Estimates from a network trained on simulations for real and hypothetical materials.

When Al4Ga6Cu6Ni9Ge5 (space group I4mm) is calculated with ML-r²SCAN, the electrical resistivity at 300 K is 14.1 μΩ·cm.